{"compound": "Ba₇ZrSe₉S₆", "space_group": "R3̄", "system": "(0001) surface plane", "method": "ML-r²SCAN+rVV10", "ionization potential (IP) [eV]": 4.7}
{"compound": "Li₅ScO₄", "space_group": "P2/m", "method": "ML-r2SCAN", "electron effective mass m* [m_e]": 1.4}
{"compound": "ordered Ca₀.₂₅Sr₀.₇₅TiO₃", "space_group": "P4/mmm", "system": "v_{Ca} migration, ion charge: 2, path: the easiest", "method": "ML-r²SCAN on a learned potential's paths", "migration barrier [eV]": 3.6}
{"compound": "SrGaAsTe", "space_group": "I212121", "method": "ML-r²SCAN+rVV10", "ΔE_f [eV/atom]": -1.0}
{"compound": "amorphous Sc52Ta48 oxide", "method": "ML-r²SCAN with HSE06's shift", "remark": "a learned potential made the glass; this method failed a lab check", "estimated Tauc bandgap E_g [eV]": 4.9}
{"compound": "ordered Ba₀.₇₅Sr₀.₂₅Cu", "space_group": "I4/mcm", "system": "(3 0 1) surface plane", "method": "ML-RPBE", "DFT-RPBE adsorption energy E_ads of H [eV]": -0.4}
{"compound": "Zn2SN2", "space_group": "I4/mmm", "system": "N and S on each other's sites, charge: 0", "method": "ML-r2SCAN", "energy cost of swapping two nearby atoms [eV]": 3.1}
{"compound": "amorphous In₉As₁₃P₁₁Se₆₇ (at.%)", "method": "ML-r²SCAN+rVV10", "remark": "a learned potential made the glass", "energy of formation ΔE_f [eV/atom]": -0.1}
{"compound": "Mo3Te4", "space_group": "R-3", "system": "(01-12) surface", "method": "ML-RPBE", "DFT-RPBE adsorption energy E_ads of H [eV]": 0.2}
{"compound": "NaAlO2", "space_group": "Pbca", "method": "ML-r2SCAN", "static dielectric constant ε_0": 7}
{"compound": "BeTe (110)/cubic ZnS (110) interface", "method": "ML-r²SCAN+rVV10", "remark": "this method failed a lab check", "separation work [J/m2]": 1.0}
{"compound": "MgSiAs₂", "space_group": "Pna2₁", "system": "P dopant on an As site", "method": "ML-HSE06", "remark": "further charges may be stable", "acceptor level (0/-) above E_v [eV]": 2.2}
{"compound": "amorphous Ti41Sc28La23Si8 oxide", "method": "an ML model of a learned potential", "ρ_mass [g cm⁻³]": 4.6}
{"compound": "β-AlGaO3/β-Al0.75In0.25GaO3 on β-Al1.5Ga0.5O3(−201)", "method": "an ML model of a dielectric-dependent hybrid + spin-orbit coupling", "remark": "this method failed a lab check", "ΔE_v (β-AlGaO₃ relative to β-Al₀.₇₅In₀.₂₅GaO₃) [eV]": -0.3}
{"compound": "Sr₄ZrSn₂S₁₀", "space_group": "P1̄", "method": "ML-r²SCAN+rVV10", "hole effective mass m_p* [m_e]": 1.5}
{"compound": "Ba₂MgSn₇", "space_group": "P4̄m2", "system": "v_{Sn} migration, path: the easiest", "method": "ML-r²SCAN on a learned potential's paths", "migration barrier [eV]": 0.3}